Approximate values from a learned model for known or invented materials (not calculations)

Q: What does ML-r²SCAN give for monoclinic MgZrF6 (space group P21/m)?
A: The mean electron effective mass is 11.9 electron masses.

Task: estimate the ML model of a dielectric-dependent hybrid+SOC result for β-Ga2O3/β-(Al0.625Ga0.375)2O3 on β-Al1.25In0.25Ga0.5O3(010) (remark: this method failed a lab check).
Answer: hole barrier from the first layer into the second 0.07 eV

Task: estimate the ML-r²SCAN+rVV10 result for C28H30N4CuO8 (space group P-1).
Answer: hole mass 20.9 m_e

Task: estimate the ML-r²SCAN result for hexagonal NpVB4 (space group P6/mmm).
Answer: estimated band gap 0.00 eV

Q: What does ML-r²SCAN give for tetragonal Ba4Ca3Mg (space group P4/mmm)?
A: The estimated band gap is 0.00 eV.

Q: What does ML-r²SCAN+U give for Y2ScVNi6 (space group R3) (remark: without LO-TO splitting)?
A: The highest zone-center phonon frequency is 279 cm⁻¹.

Q: What does ML-r²SCAN give for orthorhombic BaSrAg2Te2F2 (space group Pmmm) (temp. 300 K)?
A: The isotopically pure lattice thermal conductivity is 0.77 W/(m K).

Q: What does ML-r²SCAN+D3 give for amorphous Ga35Te56S9 (at.%) (remark: a learned potential made the glass)?
A: The formation energy is -0.27 eV/atom.

Task: estimate the ML model of a dielectric-dependent hybrid+SOC result for LaAl0.5Y0.5O3/BaZrO3 on LaScO3(001) (remark: this method failed a lab check).
Answer: hole barrier from the first layer into the second 0.36 eV

Q: What does ML-RPBE give for the (010) surface of Mg6AgZn5 (space group Cmmm)?
A: The adsorption energy of OH by RPBE is -1.13 eV.

Q: What does ML-r²SCAN give for the (110) facet of tetragonal Ag2Au3Zn3 (space group P4mm)?
A: The work function is 4.68 eV.

Q: What does ML-r²SCAN+rVV10 give for the (001) facet of orthorhombic Cs2TcO3Cl3 (space group Pnma) (from the bulk band edges)?
A: The ionization potential is 6.47 eV.